{"formula": "Na2S(111) on TiO2(101) (P42/mnm)", "xc": "ML-r2SCAN+rVV10", "remark": "this method failed a lab check", "work of separation [J/m²]": 0.48}
{"formula": "bilayer ZrTaS4", "xc": "ML-r2SCAN+rVV10", "remark": "this method failed a lab check", "work of separation [J/m²]": 0.320}
{"formula": "monoclinic Na3GdI6", "sg": "P21/c", "xc": "ML-HSE", "predicted band gap [eV]": 3.99}
{"formula": "orthorhombic BaSrScSbO6", "sg": "Pbca", "xc": "ML-r2SCAN and r2SCAN+rVV10", "static dielectric constant": 19.8}
{"formula": "largely disordered Y3Ru/a-HfO2", "xc": "ML-r²SCAN", "remark": "a learned potential made the glass; this method failed a lab check", "effective work function [eV]": 3.34}
{"formula": "rhombohedral CrGa7Hg5As3O14", "sg": "R-3", "xc": "ML-HSEsol", "predicted band gap [eV]": 1.31}
{"formula": "tetragonal Pd5S4(110) surface", "sg": "I4/m", "xc": "an ML model of the study of adsorption in HSE06 (starting from r2SCAN's structures)", "adsorption energy of F by HSE06 [eV]": 0.60}
{"formula": "amorphous Ge–Sb–S (22 at.% Ge, 33 at.% Sb and 45 at.% S)", "xc": "ML-r2SCAN+D3", "remark": "a learned potential made the glass", "formation energy [eV/atom]": -0.13}
{"formula": "tetragonal ScTa3Sb12Au4", "sg": "P4mm", "xc": "ML-r²SCAN", "remark": "without LO-TO splitting", "highest zone-center phonon frequency [cm-1]": 211}
{"formula": "MnCo2Al3", "sg": "P4/mmm", "case": "neutral Mn vacancy, Mn-rich", "xc": "ML-r²SCAN", "formation energy [eV]": 1.16}
{"formula": "triclinic AgMo3O4(PO4)3", "sg": "P-1", "xc": "ML-r2SCAN+U", "shear modulus [GPa]": 31.6}
{"formula": "MgMoF5", "sg": "C2/c", "xc": "ML-HSE", "predicted band gap [eV]": 4.00}